Calculated results with some random noise added

Formula; Symmetry; Case; Method; Remark; Result
zinc-blende CdTe; -; nearest-neighbor pair of P replacing a Te atom and a Cl atom occupying a Te site; approximate HSE06; -; neutral-state association energy 1.68 eV
bixbyite Y2O3; -; Ca on the Y sublattice in the first coordination shell of substitutional Hf on the Y site; approximate HSE06; -; reaction energy gain for Ca_Y(-1) + Hf_Y(0) → Ca_Y–Hf_Y(-1) 0.22 eV
cubic BN; -; C on N's site next to Si on B's site; approximate HSE06; -; energy released by the reaction C_N(0) + Si_B(+1) → C_N–Si_B(+1) -0.24 eV
wurtzite GaN; P63mc; C_N-Cd_Ga complex; approximate HSE06; -; binding energy for E_F pinned at mid-gap 0.06 eV
α-quartz SiO2; -; C at an O site paired with Ge on the Si site; approximate HSE06; C_O–Ge_Si can rearrange into a lower defect; neutral binding energy 0.71 eV
β-Si3N4; -; nearest-neighbour configuration of a vacancy left by a missing Si atom and a single N vacancy; approximate HSE06; v_Si can rearrange into a lower defect; equilibrium binding energy at mid-gap 5.4 eV
α-Al2O3; -; 1NN complex of one Y atom in place of a host Al atom with C at a site normally held by Al; approximate HSE06; -; binding energy of the 0 complex 0.56 eV
crystalline InGaZnO4, with Ga and Zn ordered in rows; -; nearest-neighbour pair of Sn at a site normally held by In and the W_In substitutional defect; approximate HSE06; -; binding energy when E_F lies at the conduction band's bottom -0.34 eV
diamond cubic Si; -; Sn on Si's site next to a vacancy of Si; approximate HSE06; -; binding energy of the complex formed via Sn_Si(0) + v_Si(0) → Sn_Si–v_Si(0) 1.03 eV
monoclinic ZrO2; -; Hf on Zr's site next to a vacancy of Zr; approximate HSE06; "the host may rearrange around Hf_Zr–v_Zr(-1); Hf_Zr–v_Zr can rearrange into a lower defect; the host may rearrange around v_Zr(-1); v_Zr can rearrange into a lower defect"; binding energy (positive if they attract) (Hf_Zr(0) + v_Zr(-1) → Hf_Zr–v_Zr(-1)) 0.49 eV
cubic Sc2O3; Ia-3; V_O-V_O pair; approximate HSE06; -; association energy for v_O(0) + v_O(+1) → v_O–v_O(+1) 0.44 eV
orthorhombic Si2N2O; -; complex of fluorine at an oxygen site and a vacancy on the nitrogen site; approximate HSE06; "F_O–v_N can rearrange into a lower defect; v_N can rearrange into a lower defect"; fixed-charge binding energy for F_O(-1) + v_N(-1) → F_O–v_N(-2) 0.24 eV
4H-silicon carbide; -; complex of Si-site Sc and Si-site vanadium; approximate hybrid DFT (HSE06); -; E_bind (Sc(Si)^{×} + vanadium(Si)^{•} ⇌ (Sc(Si)-vanadium(Si))^{•}, energy cost of separating the pair) 0.05 eV
monoclinic HfO2; -; Lu on Hf's site next to Ta on Hf's site; approximate HSE06; -; Fermi-level-dependent binding energy at mid-gap 0.21 eV
zinc-blende GaAs; -; Mg_Ga substitutional defect paired with Cu occupying one Ga site at nearest-neighbour distance; approximate HSE06; -; charge-conserving binding energy for Cu_Ga(0) + Mg_Ga(-1) → Cu_Ga–Mg_Ga(-1) 0.12 eV
HfZrO4; Pc; Al_Hf-Sr_Hf complex, an ordered alloy; approximate HSE06; the host may rearrange around Al_Hf–Sr_Hf(0); pair binding energy (Al_Hf(0) + Sr_Hf(0) → Al_Hf–Sr_Hf(0)) 1.3 eV
germanium; -; As-on-Ge substitution in the first coordination shell of Al on the Ge sublattice; approximate HSE06; -; pair binding energy for a Fermi level at the conduction band's bottom 0.68 eV
rock-salt MgO; -; Sc on Mg's site next to a vacancy of O; approximate HSE06; -; neutral binding energy 0.45 eV
anatase TiO2; I41/amd; V_Ti defect next to interstitial H; approximate HSE06; -; binding energy (Fermi level at the conduction band's bottom) 1.23 eV
wurtzite AlN; -; complex of C at a N site and Y on the Al site; approximate HSE06; -; association energy for C_N(+3) + Y_Al(0) → C_N–Y_Al(+3) 1.63 eV
zinc-blende ZnS; -; vacancy of Zn next to a vacancy of Zn; approximate HSE06; "v_Zn–v_Zn(+1) can rearrange into a lower defect; the host may rearrange around v_Zn–v_Zn(+1); v_Zn–v_Zn can rearrange into a lower defect; the host may rearrange around v_Zn(+1)"; binding energy with the Fermi level at the valence band's top 0.95 eV
hexagonal La2O3; -; Hf on La's site next to interstitial O; approximate HSE06; -; energy gain upon Hf_La(+1) + O_i(-2) → Hf_La–O_i(-1) 0.5 eV
β-Ga2O3; -; first-neighbour pair formed by an interstitial H atom and Si occupying one Ga site; approximate HSE06; -; binding energy (positive if they attract) (Si_Ga(+1) + H_i(+1) + 2 e⁻ → Si_Ga–H_i(0)) -0.16 eV
2H-WSe2; P63/mmc; O substituting for Se next to a vacant Se site; approximate HSE06; -; binding energy (positive if they attract) (O_Se(0) + v_Se(-1) → O_Se–v_Se(-1)) 0.21 eV